A fitted model's guesses (not calculations)

Q: What does ML-r²SCAN+U give for Co2ZnCe2O6 [C2/m]?
A: The G-modulus is 49 GPa.

Q: What does ML-r²SCAN+rVV10 give for Zr4AlGaN6 [P2/m]?
A: The G-modulus is 125 GPa.

Q: What does ML-r²SCAN+rVV10 give for AgPS3 [C2/m]?
A: The G-modulus is 10 GPa.

Q: What does ML-r²SCAN+rVV10 give for GdMn4Al8 [Pmmm]?
A: The G-modulus is 80 GPa.

Task: estimate the ML-r2SCAN result for GdGaRh22Ge6O48 [P1].
Answer: G-modulus 78 GPa

Task: estimate the ML-r2SCAN result for SrRhZn [Pnma].
Answer: G-modulus 26 GPa

Q: What does ML-PBEsol give for Rh4Zn2Pt [R-3m]?
A: The G-modulus is 97 GPa.

Task: estimate the ML-r²SCAN+D4 result for Au2(SO3)2(SO4) [Cmc21].
Answer: G-modulus 12 GPa

Task: estimate the ML-r2SCAN result for Ag2V3Cu [R-3m].
Answer: G-modulus 46 GPa

Q: What does ML-r2SCAN give for Sr3Pd6Ga2 [Im-3m]?
A: The G-modulus is 34 GPa.

Q: What does ML-r2SCAN give for Sr2LaLuGa2O8 [P21]?
A: The G-modulus is 58 GPa.

Q: What does ML-r2SCAN give for P2CuGa [Fm-3m]?
A: The G-modulus is 25 GPa.

Task: estimate the ML-r2SCAN result for Zr9Si2GeC6 [P4/nmm].
Answer: G-modulus 118 GPa

Q: What does ML-r²SCAN+rVV10 give for RhHg3 [Cmmm]?
A: The G-modulus is 20 GPa.

Q: What does ML-r²SCAN+rVV10 give for Pr3Ni [Pnma]?
A: The G-modulus is 14 GPa.

Q: What does ML-r²SCAN+rVV10 give for Ca3Sc10Te2As5 [F-43m]?
A: The G-modulus is 35 GPa.